NaSi2P3 (No. 36), temperature: 300 by ML-r2SCAN → mean lattice thermal conductivity with one isotope of each element at 300 K by the Boltzmann equation in r2SCAN 4.9 W/(m K)
Y14Sc3Co2B2Rh (No. 25) by ML-r2SCAN → plasma frequency 1.34 eV
Mg2PN3 (No. 36) by ML-r2SCAN → hole mass 1.32 m_e
MnFe3Co4 (No. 156) by ML-r2SCAN → plasma frequency 5.63 eV
melt-quenched amorphous Si20.4Mg15.9Ti4.5O46.2N13 by an ML model of a learned potential → density 2.81 g/cm³
(20-3)-oriented Ba8Sc7VO24 surface (No. 2) by ML-r2SCAN → surface energy 0.97 J/m2
CaPt4Sc6 (P312) by ML-r2SCAN → predicted band gap 0.00 eV
(001)-oriented Zr6C5As surface (No. 52) by ML-RPBE → adsorption energy of O by RPBE -0.06 eV
Ba2PrSbO6 (No. 199) by ML-r2SCAN → electronic permittivity by r2SCAN 3.96
AlTaCl8 (No. 2) by ML-r2SCAN+rVV10 → shear modulus 6.4 GPa
Zr2RuPdBi2 (No. 122) by ML-r2SCAN → hole mass 0.76 m_e
La0.5Y0.5LuO3/Sr0.5Pb0.5ZrO3 heterojunction, pseudomorphic on LaInO3(001) by an ML model of a dielectric-dependent hybrid + SOC (remark: this method failed a lab check) → electron barrier from the first layer into the second -1.84 eV
Zn on top of InGaP2(001) by ML-r2SCAN → interface energy 0.42 J/m²
AcMg3FeTc3O12 (R-3) by ML-r2SCAN+U → bulk modulus 190 GPa
Nb2S9 (No. 2) by ML-r2SCAN+rVV10 (remark: without LO-TO splitting) → highest zone-center phonon 554 cm-1
Sc2MoFeO6 (No. 146), at T = 300 K by ML-r2SCAN+U → isotopically pure lattice thermal conductivity 9.3 W/(m K)
ordered Tl4GaBr2.5Cl2.5 (No. 8) by ML-r2SCAN+rVV10 → predicted band gap 2.39 eV
K4SiS4 (Cc) by ML-HSEsol → static dielectric constant 7.0
La8CoBCl2O14 (No. 15) by ML-r2SCAN → electron effective mass 20.1 m_e
Li2MgSiS4 (No. 82) by ML-HSE06 → electronic permittivity 3.91
Sc3BSe6 (No. 157) by ML-r2SCAN+rVV10 → shear modulus 22.9 GPa
In0.5Al0.5As/In0.6875Al0.3125As0.875Sb0.125 on InP(001) by ML-HSE06 + SOC (remark: this method failed a lab check) → electron barrier from the first layer into the second -0.27 eV
(11-1)-oriented La2Rh2Ga surface (No. 15) by ML-r2SCAN+rVV10 → work function 2.99 eV
Ca2PdZn5 (Cmcm), neutral Pd vacancy, Pd-rich by ML-r2SCAN → formation energy 1.77 eV